Sb₂CuIrO₈ [P4̄m2] by ML-DFT-r2SCAN → vibrational free energy (200 K) 60.7 meV/atom